Approximate values from a learned model for possibly hypothetical materials (not first-principles results):

With ML-r2SCAN+rVV10, we obtain for the face-centered cubic Au (111)/trigonal La2O2S (0001) interface (remark: this method failed a lab check) a separation work of 0.83 J m-2.
Calculations on Pnma PtSi(100) on P-31m SrSb2O6(10-12) with ML-r2SCAN+rVV10 (remark: this method failed a lab check) yield a separation work of 2.01 J m-2.
With ML-r2SCAN+rVV10, we obtain for the cubic ErSb (100)/tetragonal Ca2ZnN2 (001) interface, fit 2 (remark: this method failed a lab check) a separation work of 0.75 J m-2.
With ML-r2SCAN+rVV10, we obtain for the cubic FeSi (100)/chalcopyrite MgGeP2 (001) interface (remark: this method failed a lab check) a separation work of 2.44 J m-2.
With ML-r2SCAN+rVV10, we obtain for the orthorhombic BaCO3 (001)/monoclinic Y2GeO5 (20-1) interface (remark: this method failed a lab check) a separation work of 0.87 J m-2.
Calculations on R-3c Ga2O3(01-12) on I4/mmm In(101), fit 3 with ML-r2SCAN+rVV10 (remark: this method failed a lab check) yield a separation work of 1.01 J m-2.
Calculations on F-43m VFeSb(110) on C2/m AlNbO4(110) with ML-r2SCAN+rVV10 (remark: this method failed a lab check) yield a separation work of 1.40 J m-2.
Calculations on Fm-3m CaF2(110) on I-42d CuAlTe2(001) with ML-r2SCAN+rVV10 (remark: this method failed a lab check) yield a separation work of 0.18 J m-2.
Calculations on the hexagonal MoSe2 (0001)/cubic PbS (100) interface with ML-r2SCAN+rVV10 (remark: this method failed a lab check) yield a separation work of 0.38 J m-2.
With ML-r2SCAN+rVV10, we obtain for the monoclinic MgMoO4 (010)/orthorhombic Zn2SnO4 (101) [spinel (111)] interface (remark: this method failed a lab check) a separation work of 0.88 J m-2.
With ML-r2SCAN+rVV10, we obtain for the L12 NbRh3 (110)/cubic InSb (110) interface (remark: this method failed a lab check) a separation work of 2.99 J m-2.
Calculations on the orthorhombic CuTe (001)/trigonal BaMg2Bi2 (0001) interface with ML-r2SCAN+rVV10 (remark: this method failed a lab check) yield a separation work of 0.41 J m-2.